Estimated by a model fitted to DFT

compound	symmetry	case	functional	remark	result
monoclinic HfO2	-	C on Hf's site next to interstitial Li	surrogate HSE06	shallow levels aren't counted	transition level for +3/+2 relative to the VBM 0.17 eV
theta-Al2O3	-	Fe atom at an interstitial site beside an In atom occupying an Al site	surrogate HSE06	shallow levels aren't counted	thermodynamic +1/0 level above the valence band 4.26 eV
3C-SiC	-	Be on Si's site next to F on C's site	ML-predicted HSE06	shallow levels aren't counted	transition level for 0/-1 relative to the VBM 1.79 eV
sinoite (Si2N2O)	-	Sn at a Si site beside Ca at a Si site	ML-predicted HSE06	shallow levels aren't counted	ε(-1/-2) − E_V 2.47 eV
monoclinic ZrO2	P21/c	Se on O's site next to interstitial N	ML-HSE06	shallow levels aren't counted	-1/-2 thermodynamic level (from VBM) 3.66 eV
wurtzite GaN	P63mc	interstitial F atom and Cr at an interstitial site side by side	ML-predicted HSE06	shallow levels aren't counted	+1/0 level relative to the VBM 2.17 eV
SiGe, ordered as zinc blende (the real alloy is random)	-	tin substituting for germanium next to a missing germanium atom	surrogate HSE06	shallow levels aren't counted	ε(0/-1) above the valence band maximum 0.54 eV
wurtzite AlN	P63mc	Ge at an Al site paired with I replacing a N atom	ML-predicted HSE06	shallow levels aren't counted	transition level above valence band (+1/0) 4.83 eV
HfZrO4	Pc	nearest-neighbor pair of Re substituting for Zr and Be at a Zr site, an ordered alloy	surrogate HSE06	shallow levels aren't counted	ε(+4/+3) above the valence band maximum 0.43 eV
rock-salt MgO	-	Cr_i-K_i pair	surrogate HSE06	shallow levels aren't counted	+3/+2 ionization level above the VBM 2.76 eV
C	Fd-3m	nearest-neighbor pair of a K interstitial and As in place of one C atom	surrogate HSE06	shallow levels aren't counted	position of the +1/0 level above the VBM 4.14 eV
hexagonal BN	-	single F interstitial directly beside one Fe atom in an interstitial position	ML-HSE06	shallow levels aren't counted	E(0/-1) − E_VBM 4.68 eV